Values estimated by a neural network for possibly hypothetical materials

Q: What does ML-r2SCAN give for Ta$_2$RhFe (I4/mmm)?
A: The permittivity at 633 nm (ε2) is 26.1.

Q: What does ML-r²SCAN+rVV10 give for CoS4 (P21/c)?
A: The permittivity at 633 nm (ε2) is 7.5.

Q: What does ML-r2SCAN give for SrCoNiGe2 (I-4m2)?
A: The permittivity at 633 nm (ε2) is 13.0.

Task: estimate the ML-r2SCAN result for SnMg$_2$La (Cmcm).
Answer: permittivity at 633 nm (ε2) 24.2

Q: What does ML-r2SCAN give for IrMgGd (P$\bar{6}$2m)?
A: The permittivity at 633 nm (ε2) is 21.5.

Task: estimate the ML-r2SCAN result for Ta2Mn9Ga3C8 (R-3).
Answer: permittivity at 633 nm (ε2) 23.6

Q: What does ML-r2SCAN give for Ag$_{15}$Ga$_2$In$_4$Ge$_6$ (R$\bar{3}$m)?
A: The permittivity at 633 nm (ε2) is 21.0.

Task: estimate the ML-r2SCAN result for Sn$_5$InAlBa$_8$ (I4$_1$/amd).
Answer: permittivity at 633 nm (ε2) 13.9

Task: estimate the ML-r2SCAN result for Rh$_2$Ni$_2$Ga$_4$YBa (P4mm).
Answer: permittivity at 633 nm (ε2) 16.2

Task: estimate the ML-r2SCAN result for CaRuRh2Ga4 (R-3m).
Answer: permittivity at 633 nm (ε2) 19.0

Q: What does ML-r²SCAN+U give for spinel Ni$_3$O$_4$?
A: The permittivity at 633 nm (ε2) is 7.7.

Q: What does ML-r2SCAN give for La$_2$In$_2$GePd$_7$ (P6/mmm)?
A: The permittivity at 633 nm (ε2) is 17.2.

Q: What does ML-r2SCAN give for PdNi$_2$GeO$_4$ (I$\bar{4}$2m)?
A: The permittivity at 633 nm (ε2) is 4.0.

Q: What does ML-r2SCAN give for Sn$_2$Hf$_2$N (P$\bar{3}$m1)?
A: The permittivity at 633 nm (ε2) is 21.1.

Task: estimate the ML-r2SCAN result for Zr6Cd2In3Sn4N5 (Pm-3m).
Answer: permittivity at 633 nm (ε2) 21.0

Task: estimate the ML-r2SCAN result for Al$_{18}$FeSiNi$_8$ (Cmcm).
Answer: permittivity at 633 nm (ε2) 17.6

Task: estimate the ML-r2SCAN result for CuHf$_6$Ge$_2$Sb$_2$ (P6$_3$/mmc).
Answer: permittivity at 633 nm (ε2) 17.2

Q: What does ML-r2SCAN give for La6Y9Te5Ir20 (Pca21)?
A: The permittivity at 633 nm (ε2) is 21.3.

Task: estimate the ML-r2SCAN result for V$_3$Nb$_{13}$ (P4/nmm).
Answer: permittivity at 633 nm (ε2) 22.3

Q: What does ML-r2SCAN give for Tm2Si7Ni16Sn8 (P4mm)?
A: The permittivity at 633 nm (ε2) is 18.8.

Task: estimate the ML-r2SCAN result for BaLaAu2Zn2 (P-3m1).
Answer: permittivity at 633 nm (ε2) 11.6

Task: estimate the ML-r2SCAN result for Sc$_{12}$GaSi$_3$Pd$_2$ (P6$_3$mc).
Answer: permittivity at 633 nm (ε2) 17.8

Task: estimate the ML-r2SCAN result for Ni2PtGa (P4/mmm).
Answer: permittivity at 633 nm (ε2) 32.0

Task: estimate the ML-r2SCAN result for AuAgMg$_2$Gd$_2$ (P6$_3$/mmc).
Answer: permittivity at 633 nm (ε2) 14.9

Task: estimate the ML-r2SCAN result for GaNi$_9$B$_8$ (Cmcm).
Answer: permittivity at 633 nm (ε2) 18.7

Q: What does ML-r2SCAN give for BiCaS$_3$ (Pm$\bar{3}$m)?
A: The permittivity at 633 nm (ε2) is 2.1.

Task: estimate the ML-r²SCAN+rVV10 result for Pd2PTe2 (P63/mmc).
Answer: permittivity at 633 nm (ε2) 21.4

Task: estimate the ML-r2SCAN result for Ag$_2$Zn$_{17}$Al$_4$Zr$_2$Ca$_2$ (R3m).
Answer: permittivity at 633 nm (ε2) 29.9

Q: What does ML-r2SCAN give for Al$_2$Pd$_2$Ir (Cmmm)?
A: The permittivity at 633 nm (ε2) is 16.5.

Task: estimate the ML-r2SCAN result for Rh$_5$Sn$_2$InSc$_2$Sr (P$\bar{6}$m2).
Answer: permittivity at 633 nm (ε2) 16.4

Task: estimate the ML-r2SCAN result for NiTaTi (Fddd).
Answer: permittivity at 633 nm (ε2) 24.4

Task: estimate the ML-r2SCAN result for U2Nb4Ga24Ru3 (C2/m).
Answer: permittivity at 633 nm (ε2) 27.1